Estimates, from a fitted model

# ML-estimated linear thermal expansion coefficient [10⁻⁶/K]; ML-estimated Debye temperature [K]; ML-estimated Young modulus [gigapascals]
ZrW₁.₉₉Mo₀.₀₁O₈: -9.4, 323, 83
HoWO₄F: 7.0, 329, 120
Ca(LiO)2 (space group P-3m1): 17.0, 714, 156
V₀.₉₂Sb₀.₈₇₄P₀.₀₄₆O₄: 7.6, 469, 151
Cr₄O₁₂Zr₃: 7.0, 639, 281
Ce₃GeO₈: 9.3, 435, 186
Nd₀.₀₂Yb₀.₉₈VO₄ (space group I4₁/amd): 5.2, 422, 151
SAg₂As₂: 16.1, 173, 38.8
ReTeSe₄: 14.4, 173, 47.3
BaGaBO4: 9.7, 360, 89
RbNa2NdF6: 27.1, 310, 54
DySeI: 16.1, 155, 35.0
trirutile-type Al₂TeO₆: 5.3, 813, 373
Sr₃MgAs₂O₆Br₂: 18.7, 294, 69
Tl₅Co₆: 19.5, 209, 93
Si2As1.8V0.2O: 8.3, 308, 65
Nb₄CuO₁₁: 7.7, 540, 209
Zr₂TeB: 8.5, 346, 170
C₄CaO₄: 12.9, 386, 48.3
Fe₁.₃Ti₁.₇O₄: 9.1, 525, 157
iridium trioxide (IrO₃) (space group Pm-3m): 4.6, 427, 279
YbSiGe: 14.2, 299, 114
NaYbW₂O₈ (space group C2/c): 9.9, 366, 137
osmium trioxide (OsO₃) (space group Pm-3m): 1.1, 377, 298